Estimated by a model fitted to DFT

ML-r2SCAN+rVV10 run on orthorhombic NaMgF3(101) covered by cubic Rh2P(100) (remark: this method failed a lab check: work of separation) finished: ideal work of separation = 0.92 J/m²